Si/Ge0.28125Si0.71875 heterostructure, strained to Si0.5Ge0.5 (001) / ML-HSE06 + SOC (remark: this method failed a lab check) / valence band discontinuity ΔE_v (positive if higher in the first layer): -0.13 eV
AlSb0.125As0.875/Al0.5625Ga0.4375As0.125Sb0.875 heterostructure, strained to InAs (110) / ML-HSE06 + SOC (remark: this method failed a lab check) / valence band discontinuity ΔE_v (positive if higher in the first layer): -0.48 eV
Ga0.625Al0.375As/GaAs heterostructure, strained to In0.125Ga0.875P (001) / ML-HSE06 + SOC (remark: this method failed a lab check) / valence band discontinuity ΔE_v (positive if higher in the first layer): -0.22 eV
Ge0.9375Si0.0625/Ge0.75Si0.25 heterostructure, strained to GaAs (001) / ML-HSE06 + SOC (remark: this method failed a lab check) / valence band discontinuity ΔE_v (positive if higher in the first layer): 0.14 eV
GaP0.625As0.375/Al0.6875Ga0.3125As0.5625P0.4375 heterostructure, strained to In0.25Ga0.75As (001) / ML-HSE06 + SOC (remark: this method failed a lab check) / valence band discontinuity ΔE_v (positive if higher in the first layer): 0.36 eV
Ga0.0625In0.9375P/Al0.375In0.625As heterostructure, strained to GaAs0.375Sb0.625 (001) / ML-HSE06 + SOC (remark: this method failed a lab check) / valence band discontinuity ΔE_v (positive if higher in the first layer): -0.19 eV
Al0.125Ga0.875As0.4375Sb0.5625/GaAs0.4375P0.5625 on GaAs(001) / ML-HSE06 + SOC (remark: this method failed a lab check) / valence band discontinuity ΔE_v (positive if higher in the first layer): 0.83 eV
In0.6875Al0.1875Ga0.125As/Ga0.375In0.625As heterostructure, strained to InP (001) / ML-HSE06 + SOC (remark: this method failed a lab check) / valence band discontinuity ΔE_v (positive if higher in the first layer): -0.08 eV